Estimated by a model fitted to DFT

formula  symmetry  system  method  remark  result
wurtzite AlN  P63mc  Zn_Al-Be_i complex  estimated HSE06  shallow levels aren't counted  ε(+1/-1) − E_V 4.53 eV
molybdenite (MoS2)  P63/mmc  Be_Mo-V_Mo pair  ML-HSE06  shallow levels aren't counted  -2/-3 ionization level above the VBM 1.24 eV
monoclinic HfO2  -  nearest-neighbour pair of Y on the Hf sublattice and the K interstitial  estimated HSE06  -  equilibrium binding energy at mid-gap 0.35 eV
monoclinic ZrO2  P21/c  nearest-neighbour configuration of substitutional Ca on the Zr site and an interstitial Li atom  ML-estimated HSE06  -  binding energy of the -1 complex 0.68 eV
α-Al2O3  -  I-on-O substitution and the Hf_Al substitutional defect side by side  estimated HSE06  -  defect-pair binding energy for Hf_Al(+1) + I_O(+2) → Hf_Al–I_O(+3) -0.45 eV
cuprite (Cu2O)  -  Si_Cu-Ti_Cu complex  estimated HSE06  -  binding energy (positive if they attract) (Fermi level at the conduction band's bottom) 0.53 eV
zinc-blende SiGe  F-43m  C_Si-Pt_Ge complex, an ordered alloy  surrogate HSE06  -  pair binding energy (C_Si(0) + Pt_Ge(-1) → C_Si–Pt_Ge(-1)) 0.43 eV
h-BN  P63/mmc  vacant B site next to a single Cu interstitial  ML-estimated HSE06  shallow levels aren't counted  charge transition level (+1/0) below the conduction band minimum 4.41 eV
β-Ga2O3  -  boron replacing a gallium atom next to a calcium atom occupying a gallium site  surrogate HSE06  -  fixed-charge binding energy (q = -1) 0.42 eV
cubic Y2O3  Ia-3  complex of arsenic substituting for yttrium and boron replacing an yttrium atom  ML-estimated HSE06  -  stabilization energy of the pair in As_Y(0) + B_Y(0) → As_Y–B_Y(0) 0.99 eV
B1 MgO  -  Re at a Mg site paired with a H atom at an interstitial site  ML-HSE06  -  binding energy (positive if they attract) (Re_Mg(+1) + H_i(+1) → Re_Mg–H_i(+2)) 0.01 eV
4H-SiC  -  Zn on C's site next to interstitial C  ML-estimated HSE06  -  complex binding energy with E_F at the valence band's top 2.67 eV